Machine-learning estimates, not calculations

MgF<sub>2</sub>(100)/Ga<sub>4</sub>GeO<sub>8</sub>(001) interface; estimated r2SCAN+rVV10; work of separation per unit area 1.13 J/m2
Fd-3m YPt2(111) on Fm-3m Co2FeSi(111); estimated r2SCAN+rVV10; work of separation per unit area 3.63 J/m2
Fm-3m Co2MnGe(100) on Fm-3m MgO(100); estimated r2SCAN+rVV10 (remark: this method failed a lab check: work of separation); work of separation per unit area 1.95 J/m2
TiH<sub>2</sub>(101)/SrCaSn(100) interface; estimated r2SCAN+rVV10 (remark: this method failed a lab check: work of separation); work of separation per unit area 0.85 J/m2
Ni(110)/La<sub>2</sub>O<sub>2</sub>S(0001) interface; estimated r2SCAN+rVV10 (remark: this method failed a lab check: work of separation); work of separation per unit area 1.85 J/m2
P63/mmc Ru2B3(10-11) on Fm-3m LaSe(100); estimated r2SCAN+rVV10; work of separation per unit area 2.2 J/m2
Zr<sub>5</sub>Te<sub>6</sub>(11-20)/Na<sub>2</sub>Te(110) interface; estimated r2SCAN+rVV10 (remark: this method failed a lab check: work of separation); work of separation per unit area 0.62 J/m2
Mo(100)/LaSn<sub>3</sub>(100) interface; estimated r2SCAN+rVV10; work of separation per unit area 3.2 J/m2
ErMg(110)/Nb<sub>6</sub>C<sub>5</sub>(11-1) interface; estimated r2SCAN+rVV10; work of separation per unit area 3.36 J/m2
Pnma NaMgF3(001) on F-43m ScNiSb(110); estimated r2SCAN+rVV10; work of separation per unit area 0.58 J/m2
Zn(0001)/ScNiBi(110) interface; estimated r2SCAN+rVV10 (remark: this method failed a lab check: work of separation); work of separation per unit area 1.54 J/m2
MnIr(101)/ZrRh<sub>3</sub>(100) interface; estimated r2SCAN+rVV10; work of separation per unit area 4.66 J/m2
P6/mmm SrAg5(11-21) on Pmc21 AlGaN2(100) [wurtzite (11-20)]; estimated r2SCAN+rVV10 (remark: this method failed a lab check: work of separation); work of separation per unit area 1.42 J/m2
C2/m Ni3Sn4(001) on I41/amd Mo2N(101); estimated r2SCAN+rVV10; work of separation per unit area 3.54 J/m2
Ca(111)/Ge(100) interface; estimated r2SCAN+rVV10 (remark: this method failed a lab check: work of separation); work of separation per unit area 2.63 J/m2
Au(001) on Ga-ended Ti2GaC(0001) (211 MAX structure); estimated r2SCAN+rVV10 (remark: this method has passed no lab check, and failed one on pairs that react); interface separation energy 2.68 J/m2